Y3Tl2Sb5O20 in P21/c, evaluated at temperature T = 300 K; ML-r2SCAN; frequency below which heat is carried (90%): 186 cm-1
Ca2BiScO6 in P21/c, chlorine at an interstitial site; ML-r2SCAN, against HSE06's band edges; defect's deepest level, from the nearer band edge: 1.78 eV
Sr3Ti2O7 in Fdd2; ML-r2SCAN+U; bulk over shear modulus: 1.78
EuRhGa3 in I4mm; ML-r2SCAN; Debye temperature: 239 K
NaLaS2 in P21/c, at 300 K; ML-r2SCAN; median lifetime (heat carriers): 8.3 ps
Fr2LiThCuTe3S in P-1; ML-r2SCAN; r2SCAN gap without the coupling: 1.43 eV
Ba2NbO3(AsO4) in Cm, evaluated at temperature T = 300 K; ML-r2SCAN+U; four phonon percent of heat carrying phonons scattering: 20.8
NH4EuCl3 in R3; ML-r2SCAN+SOC; valence spin splitting: 4.14 meV
Ba3Mg2Re2P2O12 in R-3m; ML-r2SCAN; estimated band gap with spin-orbit coupling: 0.72 eV
CaSi2Se5 in Cmce, evaluated at temperature T = 300 K; ML-r2SCAN; frequency below which heat is carried (90%): 137 cm-1
Ba3SrCa15Y5 in P-3; ML-r2SCAN; absorption of a small sphere in water (400 to 700 nm): 51.7 μm²/μm³
Y3MgCrS7 in P63; ML-r2SCAN and HSE06; strongest infrared line's intensity: 1165 km/mol